Estimates from a network trained on simulations for possibly hypothetical materials:

Ca2V2Zn3O10 (space group P-1) was studied in ML-HSE06 hybrid DFT, where its R (below Eg) equals 0.094.